{"compound": "InP/In0.4375Al0.0625Ga0.5As on In0.0625Al0.9375As(001)", "method": "ML-HSE06 + SOC", "remark": "this method failed a lab check", "hole barrier from the first layer into the second [eV]": -0.4}